Surrogate-model predictions

monoclinic hafnium dioxide in P21/c, C–Fe complex (C_{Hf}–Fe_{i}) | estimated hybrid DFT (HSE06) (remark: shallow levels aren't counted) | charge-state transition level (2-/3-) referenced to the VBM 4.93 eV
ordered Hf0.5Zr0.5O2 in Pc, Cd–P complex (CdHf–PHf), ordered alloy | surrogate hybrid DFT (HSE06) (remark: shallow levels aren't counted) | charge-state transition level (-/3-) referenced to the VBM 4.56 eV
gallium(III) nitride, vacancy–Cr complex (V_{N}–Cr_{i}) | surrogate hybrid DFT (HSE06) (remark: shallow levels aren't counted) | charge-state transition level (2+/+) referenced to the VBM 1.64 eV
α-aluminium oxide in R-3c, B–Be complex (B_{Al}–Be_{i}) | surrogate hybrid DFT (HSE06) (remark: shallow levels aren't counted) | charge-state transition level (2+/0) referenced to the VBM 5.44 eV
3C-SiC in F-43m, P on Si's site next to Zn on C's site | ML-predicted hybrid DFT (HSE06) (remark: shallow levels aren't counted) | charge-state transition level (0/-) referenced to the VBM 1.15 eV
aluminium nitride, C–Se complex (CAl–SeN) | surrogate hybrid DFT (HSE06) (remark: shallow levels aren't counted) | charge-state transition level (2+/+) referenced to the VBM 3.05 eV